Machine-learning estimates, not calculations

crystal & symmetry & case & functional & remark & result \\
\hline
monoclinic hafnium oxide & P2₁/c, #14 & bromine–nitrogen complex (Br_O–Nᵢ) & ML-hybrid DFT (HSE06) & shallow levels aren't counted & transition level above valence band (+4/+3) 1.06 eV \\
wurtzite gallium nitride & P6₃mc, #186 & rhenium–chromium complex (Re_Ga–Crᵢ) & surrogate hybrid DFT (HSE06) & shallow levels aren't counted & transition level above valence band (+5/+4) 0.06 eV \\
4H-SiC & P63mc & Mg on Si's site next to Pt on Si's site & ML-hybrid DFT (HSE06) & shallow levels aren't counted & transition level above valence band (-1/-2) 1.44 eV \\
HZO & Pc, #7 & calcium–lanthanum complex (Ca_Zr–La_Zr), ordered arrangement of the alloy atoms & ML-estimated hybrid DFT (HSE06) & shallow levels aren't counted & transition level above valence band (-1/-3) 1.47 eV \\
quartz (silica) & P3₂21, #154 & fluorine–phosphorus complex (F_O–P_O) & ML-predicted hybrid DFT (HSE06) & shallow levels aren't counted & transition level above valence band (0/-2) 6.7 eV \\
monoclinic gallium oxide & - & yttrium–oxygen complex (Y_Ga–Oᵢ) & ML-predicted hybrid DFT (HSE06) & shallow levels aren't counted & transition level above valence band (+1/0) 1.41 eV \\
diamond cubic silicon & - & iron–sodium complex (Feᵢ–Naᵢ) & surrogate hybrid DFT (HSE06) & shallow levels aren't counted & transition level above valence band (+2/+1) 0.33 eV \\
monoclinic zirconia & - & boron–sodium complex (B_Zr–Naᵢ) & ML-predicted hybrid DFT (HSE06) & shallow levels aren't counted & transition level above valence band (-1/-2) 4.87 eV \\